Estimates from a network trained on simulations (not simulated directly).

* film of BeO(11-20) on TaRuSb(110): ML-r2SCAN+rVV10 with HSE06 band edges barrier height for electrons going from TaRuSb to BeO 4.03 eV
* film of NaI(110) on BaI2(100): ML-r2SCAN+rVV10 with HSE06 band edges barrier height for electrons going from BaI2 to NaI 0.62 eV
* film of BiFeO3(11-20) on AlWO4(20-1): ML-r2SCAN+rVV10 with HSE06 band edges barrier height for electrons going from AlWO4 to BiFeO3 0.79 eV
* film of LiNbO2(0001) on MgAl2O4(110): ML-r2SCAN+rVV10 with HSE06 band edges barrier height for electrons going from MgAl2O4 to LiNbO2 -0.17 eV
* F-43m AlP(111)A on P42/mnm SnO2(110): ML-r2SCAN+rVV10 with HSE06 band edges barrier height for electrons going from SnO2 to AlP 1.59 eV
* film of HgF2(111) on MgO(100): ML-r2SCAN+rVV10 with HSE06 band edges barrier height for electrons going from MgO to HgF2 -5.30 eV
* P-3m1 CaI2(0001) on Fm-3m GeTe(100): ML-r2SCAN+rVV10 with HSE06 band edges barrier height for electrons going from GeTe to CaI2 1.34 eV
* film of Sb2Se3(100) on Ca3VN3(100): ML-r2SCAN+rVV10 with HSE06 band edges barrier height for electrons going from Ca3VN3 to Sb2Se3 -1.21 eV
* film of GeAsSe(001) on cubic GaN(111)A: ML-r2SCAN+rVV10 with HSE06 band edges barrier height for electrons going from GaN to GeAsSe 0.46 eV
* film of NaCl(110) on SrV2O6(001), lattice match 2: ML-r2SCAN+rVV10 with HSE06 band edges barrier height for electrons going from SrV2O6 to NaCl 2.49 eV
* film of KMgH3(110) on CaPdF6(01-12): ML-r2SCAN+rVV10 with HSE06 band edges barrier height for electrons going from CaPdF6 to KMgH3 1.76 eV
* R-3c AlF3(01-12) on Pmn21 Ag3PSe4(010): ML-r2SCAN+rVV10 with HSE06 band edges barrier height for electrons going from Ag3PSe4 to AlF3 2.64 eV
* R-3m Al4C3(0001) on Pm-3m BaSnO3(110), fit 3: ML-r2SCAN+rVV10 with HSE06 band edges barrier height for electrons going from BaSnO3 to Al4C3 2.37 eV
* film of SrF2(110) on Lu2Ti2O7(110), lattice match 2: ML-r2SCAN+rVV10 with HSE06 band edges barrier height for electrons going from Lu2Ti2O7 to SrF2 2.32 eV
* film of CaSO4(100) on KErTe2(0001): ML-r2SCAN+rVV10 with HSE06 band edges (remark: 4f levels left out) barrier height for electrons going from KErTe2 to CaSO4 -0.30 eV
* I222 Ag2BaSnS4(010) on R-3c Al2O3(11-23): ML-r2SCAN+rVV10 with HSE06 band edges barrier height for electrons going from Al2O3 to Ag2BaSnS4 -4.16 eV